Estimates, from a fitted model

Columns: ML-estimated formation energy [eV/atom]; ML-estimated shear modulus [GPa]
DyO2: -3.4, 74
Nd5Sb3: -1.1, 33.4
CeCl6Cs2K: -2.5, 8.8
Li2Sc: 0.02, 8.9
Ag3BiS3: -0.21, 9.1
Os3S: 0.02, 102
B4Se7Sn: -0.28, 25.3
As2Ca: -0.77, 28.6
P-31m AsV2: -0.51, 80
CaCr2S4: -1.3, 38.5
FLu: -2.8, 45.9
Ag0.552Cu0.368Co2.07S4: -0.46, 38.1
Gd4Ge5O18S: -2.6, 44.0
SmNiSe3: -1.2, 33.7
Pbcn CsF6RbTi: -3.4, 12.2
As15Si4: -0.07, 23.6
Fm-3m CeCl6NaRb2: -2.4, 9.9
Br2H2O7Sr: -0.8, 17.0
NdCo0.98Sr0.02O2.985: -2.6, 88
F-43m Au5Lu: -0.40, 37.4
Cu4Li2O14SY4: -2.5, 60
Co2PtS: -0.27, 56
CrGaV: -0.23, 74
Al4Dy: -0.36, 40.5
Re3P: -0.21, 145
Cu6Sn4.75In0.25: -0.07, 36.4
F3I: -1.3, 8.9
Br4Cl4Mg2Sn: -1.5, 8.8
CoRu2: 0.07, 132
P63/mcm Ca4.9Yb0.1Pb3: -0.61, 20.6
MnO4Sn2: -1.8, 31.3
R-3 NiO13Se6: -0.9, 23.5